## PbSn0.25Zr0.75O3/potassium niobate on PbZr0.75Sn0.25O3(001)
an ML model of a dielectric-dependent hybrid + SOC results
remark: this method failed a lab check
band offset VBM(first layer) − VBM(second layer): 0.41 eV

## InAl2As3 (Cc), at 300 kelvin
ML-r²SCAN+rVV10 results
monoisotopic lattice thermal conductivity: 20.3 W m-1 K-1

## Sc2Mo3O12 (Pbcn), Mg on Sc's site
ML-r²SCAN with HSE06 band edges results
remark: further charges may be stable
acceptor ionization energy (0/−1): 1.25 eV

## Ge0.90625Si0.09375/indium phosphide on InAs(110)
ML-HSE06 + SOC results
remark: this method failed a lab check
band offset CBM(second layer) − CBM(first layer): 0.43 eV

## Sc2Ir5GaB2 (Cm)
ML-r2SCAN meta-GGA results
formation energy per atom: -0.82 eV/atom

## Al4GeO8 (P-4m2)
ML-HSE06 hybrid DFT results
estimated VBM–CBM gap: 5.70 eV

## Mg2ZrRh3(0001) surface (P-3m1)
ML-r2SCAN meta-GGA results
electron work function: 3.98 eV

## Nd2GdCo6Si6 (I4/mmm)
ML-DFT (PBEsol) results
shear modulus: 93 GPa

## film of largely disordered CaW on hafnium silicate
ML-r2SCAN meta-GGA results
remark: a learned potential made the glass
unrelaxed W_sep: 3.10 J m⁻²

## cubic lithium telluride (111)/MoSi2-type OsAl2 (110) heterojunction
ML-r²SCAN+rVV10 with HSE06 band edges results
band offset VBM(film) − VBM(substrate): -1.46 eV

## Li6SiO4(SeO4) (I4_1/amd)
ML-r2SCAN meta-GGA results
remark: without LO-TO splitting
highest optical phonon frequency at Γ: 994 cm⁻¹

## In0.5Ga0.5As0.9375Sb0.0625/In0.3125Ga0.6875As on InP(001)
ML-HSE06 + SOC results
remark: this method failed a lab check
band offset CBM(second layer) − CBM(first layer): 0.03 eV

## BaLa3Pd8 (R3m)
ML-r2SCAN meta-GGA results
plasma frequency ωp: 2.57 eV

## CaMgSc7CrS14 (I4/mmm), V_S, defect formation energy minimized over growth conditions
ML-r²SCAN with HSE06 band edges results
remark: further charges may be stable
formation energy for EF in the middle of the band gap: 1.21 eV

## carbon (P6_3/mmc), dilute limit of Zr doping
ML-r²SCAN+rVV10 results
solution energy relative to the elemental solute: 5.09 eV

## amorphous Hf78Si14Al8 oxynitride with 41% N
ML-r²SCAN+rVV10 results
remark: a learned potential made the glass
ΔE_form: -2.73 eV/atom

## NaCrOS (R3m)
ML-HSE06 hybrid DFT results
estimated VBM–CBM gap: 3.15 eV

## Ni3Ir2Pt2 (C2/m)
ML-r2SCAN meta-GGA results
shear modulus: 115 GPa

## Hf4Te5S (C2/m)
ML-r²SCAN+rVV10 results
formation energy per atom: -1.04 eV/atom

## trigonal BaMg2As2 (0001) with a cubic YIr2 (110) overlayer
ML-r²SCAN+rVV10 results
remark: this method failed a lab check
separation work: 2.28 J m⁻²

## ZnSc2Se4 (Fd-3m), at 300 kelvin
ML-r²SCAN+rVV10 results
monoisotopic lattice thermal conductivity: 6.7 W m-1 K-1

## monolayer BiOCl on Os(0001)
ML-r²SCAN+rVV10 results
unrelaxed work of adhesion: 0.46 J m⁻²

## Ca2YNbO6(0 1 0) surface (P2_1/c), from the bulk band edges
ML-r2SCAN meta-GGA results
VBM depth below vacuum: 6.58 eV

## aluminum (111) on a lanthanum oxyorthosilicate (100) (X1 oxyorthosilicate type) substrate
ML-r²SCAN+rVV10 results
remark: this method failed a lab check
ideal work of separation (W_sep): 0.99 J m⁻²